Estimated by a model fitted to DFT

{"formula": "rutile SnO2", "sg": "P42/mnm", "case": "Ca on Sn's site next to Ti on Sn's site", "xc": "ML-estimated HSE", "binding energy E_b (Fermi level in the middle of the gap, energy released on pairing) [eV]": 0.43}
{"formula": "4H-carborundum", "case": "Cl–Mg complex (Cl_C–Mg_C)", "xc": "estimated HSE", "binding energy E_b ((Cl_C-Mg_C)^{3+} formed from Cl_C^{3+} + Mg_C^{0}, energy released on pairing) [eV]": 0.99}
{"formula": "monoclinic zirconium(IV) oxide", "case": "In–N complex (In_Zr–N_O)", "xc": "ML-estimated HSE", "binding energy E_b ((In_Zr-N_O)^{3+} formed from In_Zr^{-} + N_O^{4+}, energy released on pairing) [eV]": 1.44}
{"formula": "MgO", "sg": "Fm-3m", "case": "In on Mg's site next to K on Mg's site", "xc": "ML-estimated HSE", "binding energy E_b ((In_Mg-K_Mg)^{+} formed from In_Mg^{+} + K_Mg^{0}, energy released on pairing) [eV]": 0.08}